According to ML-DFT-PBEsol, Cd5OPd4 [P42/mmc] has a Young's modulus (Y) of 86 GPa.
According to ML-DFT (r2SCAN), AsGe3LaNi6 [P-6m2] has a Young's modulus (Y) of 156 GPa.
According to ML-DFT (r2SCAN), BaInO9Si3Tl [Cc] has a Young's modulus (Y) of 90 GPa.
At the ML-DFT (r2SCAN) level, Hf4SbC2Ca [P-6m2] shows a Young's modulus (Y) of 164 GPa.